Machine-learning estimates for real and hypothetical materials (not calculations).

Formula  Space group  Case  Functional  Remark  Result
I4/mcm W5Si3(110) on I-42d CuInS2(110)  -  -  ML-r2SCAN+rVV10 with HSE06 band edges  this method failed a lab check  electron barrier 0.08 eV
Pnma CaTiO3(100) on Fd-3m ZnGa2O4(110)  -  -  ML-r2SCAN+rVV10 with HSE06 band edges  -  valence offset (film less substrate) -0.12 eV
Ge0.875Sn0.125/Si0.21875Ge0.6875Sn0.09375 heterostructure (substrate: Zn0.375Cd0.625S(001))  -  -  ML-HSE06+SOC  this method failed a lab check  electron barrier from the first layer into the second 0.19 eV
Na3Ti2Ge2O12P  Cc  -  ML-HSE  -  estimated band gap 4.72 eV
La2Sn5 on AlN(10-10)  -  -  ML-r2SCAN with HSE06 band edges  this method failed a lab check  electron barrier 2.50 eV
CuCrFe  P21/c  -  ML-r²SCAN  without LO-TO splitting  highest zone-center phonon 301 cm-1
Cd2GeSiAs4  I-4  In_Cd  ML-r2SCAN+rVV10 with HSE06 band edges  further charges may be stable  transition level above valence band (+1/0) 1.01 eV
TaC(100)/CaPtF6(01-12) interface  -  -  ML-r2SCAN+rVV10 with HSE06 band edges  this method failed a lab check  electron barrier 1.09 eV
Ti2Nb2O9  Pmmn  (110) surface  ML-r²SCAN  -  ionization potential 7.26 eV
Mg6Zn2In3Ge3Ir6Au14  R-3m  -  ML-r²SCAN  -  shear modulus 33.9 GPa
SmZnPO  R-3m  at 300 K  ML-r²SCAN  -  isotopically pure lattice thermal conductivity 9.4 W/(m K)
BeGe2O5  Pnnm  -  ML-r2SCAN+U and HSE06  -  static dielectric constant 8.9
ZrBiOx glass (Zr:Bi = 72:28)  -  -  ML-r²SCAN  a learned potential made the glass  static dielectric constant 25.4
CaBi6O4(PO4)4  P-1  -  ML-HSE  -  estimated band gap 5.06 eV
(101) Sc2Cu2Sr3O5C2 surface  I4/mmm  from the bulk band edges  ML-HSE  -  ionization potential 3.42 eV
(010) ReMoCsO7 surface  Cmc21  -  ML-r2SCAN+U+rVV10  -  ionization potential 6.35 eV
ZnNiSb2O5  P-1  -  ML-r2SCAN+U  -  shear modulus 24.6 GPa
(100) OsEr4Br4 surface  C2/c  -  ML-r²SCAN  4f levels left out  ionization potential 3.92 eV
Zn4CaS5  Pna21  Li_Ca  ML-HSE  further charges may be stable  transition level above valence band (0/-1) 0.48 eV
Zr–Si–S glass (17 at.% Zr, 39 at.% Si and 44 at.% S)  -  -  ML-r2SCAN+rVV10  a learned potential made the glass  Young's modulus 48.5 GPa
Zn8Se7Te  C2  -  ML-HSE  -  formation energy -0.83 eV/atom
Pd17La7Sb12  C2/m  -  ML-r²SCAN  -  shear modulus 32.4 GPa
NaRh2S4 bilayer  -  -  ML-r2SCAN+rVV10  this method failed a lab check  work of separation 0.462 J/m²
a-Hf0.8Sm0.2O1.63N0.18/GaN  -  -  ML-r2SCAN with hybrid band edges  a learned potential made the glass; this method failed a lab check; 4f levels left out  electron barrier 1.58 eV